compound	theory	remark	E_c − E_F at the interface [eV]
YRh on ZnSe(001)	ML-r2SCAN with HSE06 band edges	this method failed a lab check	0.55
CuAl2/Si(100) contact, with P segregation	ML-r2SCAN with HSE06 band edges	this method failed a lab check	0.37